# Machine-learning estimates for known or invented materials (not calculations)

ML-r2SCAN+rVV10 predicts that non-crystalline Sr$_{0.29}$Zr$_{0.27}$Hf$_{0.27}$Ti$_{0.17}$O$_{1.71}$ (remark: a learned potential made the glass) has a formation energy of -3.56 eV/atom.